Machine-learning estimates, not calculations

{"formula": "P4/mmm TiAl(001) on Pnma PdSi(011)", "xc": "ML-predicted r²SCAN+rVV10", "interfacial work of separation [J/m²]": 3.68}
{"formula": "film of CuInTe2(103) on Ar(111)", "xc": "ML-predicted r²SCAN+rVV10", "interfacial work of separation [J/m²]": 0.14}
{"formula": "Mg(0001)/LaOBr(001)", "xc": "ML-predicted r²SCAN+rVV10", "remark": "this method failed a lab check: a work of adhesion's change between two substrates", "interfacial work of separation [J/m²]": 0.2}
{"formula": "film of Cr3Si(110) on Pb(111)", "xc": "ML-predicted r²SCAN+rVV10", "interfacial work of separation [J/m²]": 2.82}